Estimates from a network trained on simulations for known or invented materials (not simulated directly):

ML-r2SCAN+rVV10 with HSE06 band edges predicts that a selenium-for-antimony substitution in RbSbS2 [P-1] (in the growth that favours it most) (remark: further charges may be stable) has a formation energy with Fermi level in mid gap of 0.8 eV.

ML-r2SCAN with HSE06 band edges predicts that a copper vacancy defect in AgCuCdSiTe4 [I-4] (in the growth that favours it most) (remark: further charges may be stable) has a formation energy with Fermi level in mid gap of -0.1 eV.

an ML model of the study of a defect (r2SCAN+rVV10, against HSE06's band edges) gives Sc on Ca's site in CaAgAs [Pnma] (remark: further charges may be stable) a defect's formation energy in mid-gap, under the growth that favours it of 0.9 eV.

ML-r2SCAN with HSE06 band edges gives In on Cd's site in Cd2Si2AsP3 [C2] (in the growth that favours it most) (remark: further charges may be stable) a formation energy with Fermi level in mid gap of 0.2 eV.

ML-r2SCAN+rVV10 with HSE06 band edges predicts that a tin vacancy defect in Sn4S5 [C2/m] (in the growth that favours it most) (remark: further charges may be stable) has a formation energy with Fermi level in mid gap of 0.4 eV.

an ML model of the study of a defect (r2SCAN, against HSE06's band edges) predicts that a nitrogen-for-oxygen substitution in LiAl(SeO4)2 [C2/m] (remark: further charges may be stable) has a defect's formation energy in mid-gap, under the growth that favours it of 5.0 eV.

ML-r2SCAN with HSE06 band edges predicts that Sn vacancy in ZrSnO4 [I41/amd] (in the growth that favours it most) (remark: further charges may be stable) has a formation energy with Fermi level in mid gap of 5.0 eV.

ML-r2SCAN+rVV10 with HSE06 band edges gives antisite aluminum on the selenium sublattice in BaAl2Se4 [Fddd] (in the growth that favours it most) (remark: further charges may be stable) a formation energy with Fermi level in mid gap of 3.2 eV.

ML-r2SCAN with HSE06 band edges gives a bromine-for-selenium substitution in Eu2Lu5Cu3Te4Se6 [P3m1] (in the growth that favours it most) (remark: further charges may be stable) a formation energy with Fermi level in mid gap of 1.1 eV.

ML-r2SCAN with HSE06 band edges predicts that antisite oxygen on the nickel sublattice in Cs4CdNi2Bi2O10 [Cmce] (in the growth that favours it most) (remark: further charges may be stable) has a formation energy with Fermi level in mid gap of 2.4 eV.

ML-r2SCAN+rVV10 with HSE06 band edges gives a gallium vacancy defect in ordered In0.5Ga0.5As [I-42d] (in the growth that favours it most) (remark: further charges may be stable) a formation energy with Fermi level in mid gap of 2.3 eV.

ML-r2SCAN+rVV10 with HSE06 band edges gives a fluorine-for-sulfur substitution in Ag2CdGeTe3S [Cm] (in the growth that favours it most) (remark: further charges may be stable) a formation energy with Fermi level in mid gap of 1.3 eV.

ML-r2SCAN+rVV10 with HSE06 band edges predicts that interstitial H in Ag2CdGeTeSe3 [Cm] (in the growth that favours it most) (remark: further charges may be stable) has a formation energy with Fermi level in mid gap of 1.3 eV.

ML-r2SCAN with HSE06 band edges gives a copper-for-magnesium substitution in Mg2NF [I41/amd] (in the growth that favours it most) (remark: further charges may be stable) a formation energy with Fermi level in mid gap of 2.2 eV.

ML-r2SCAN with HSE06 band edges predicts that a vanadium-for-tin substitution in dizinc stannate [Cmmm] (in the growth that favours it most) (remark: further charges may be stable) has a formation energy with Fermi level in mid gap of 0.0 eV.

ML-r2SCAN with HSE06 band edges predicts that an antimony vacancy defect in Zn2AuSbO6 [P-1] (in the growth that favours it most) (remark: further charges may be stable) has a formation energy with Fermi level in mid gap of 7.0 eV.

ML-r2SCAN+rVV10 with HSE06 band edges gives a magnesium-for-copper substitution in copper antimony disulphide [Pnma] (in the growth that favours it most) (remark: further charges may be stable) a formation energy with Fermi level in mid gap of 0.8 eV.

ML-r2SCAN with HSE06 band edges gives a native magnesium interstitial in magnesium metavanadate [C2/m] (in the growth that favours it most) (remark: further charges may be stable) a formation energy with Fermi level in mid gap of 0.9 eV.

an ML model of the study of a defect (r2SCAN+rVV10, against HSE06's band edges) predicts that interstitial H in SrTa2As2O9 [R-3m] (remark: further charges may be stable) has a defect's formation energy in mid-gap, under the growth that favours it of 0.3 eV.

ML-r2SCAN with HSE06 band edges predicts that a lithium-for-strontium substitution in strontium hafnium sulfide [Pnma] (in the growth that favours it most) (remark: further charges may be stable) has a formation energy with Fermi level in mid gap of 0.8 eV.

ML-r2SCAN with HSE06 band edges predicts that a nitrogen-for-phosphorus substitution in boron monophosphide [F-43m] (in the growth that favours it most) (remark: further charges may be stable) has a formation energy with Fermi level in mid gap of 3.1 eV.

ML-r2SCAN+rVV10 with HSE06 band edges gives an antimony-for-sulfur substitution in ordered GeSe0.875S0.125 [P-1] (in the growth that favours it most) (remark: further charges may be stable) a formation energy with Fermi level in mid gap of 0.8 eV.

ML-r2SCAN+rVV10 with HSE06 band edges gives Cu vacancy in Cu2TaO4 [P-1] (in the growth that favours it most) (remark: further charges may be stable) a formation energy with Fermi level in mid gap of 0.1 eV.

ML-r2SCAN with HSE06 band edges gives Sb on Te's site in Cu2ZnSiTe3S [Cm] (in the growth that favours it most) (remark: further charges may be stable) a formation energy with Fermi level in mid gap of 0.8 eV.